ML estimates for possibly hypothetical materials (not simulated directly).

When interstitial H in AlNbO₄ in C2/m, No. 12 (Δμ at the growth limit of lowest defect ΔH_f) is calculated with ML-r²SCAN with HSE06 band edges (remark: further charges may be stable), the formation energy (charge 0, Fermi level at VBM) is 1.63 eV.